ML-r2SCAN predicts that rhombohedral Li2PaSbO6 (R-3) has a single-crystal elastic constant C11 of 233 GPa.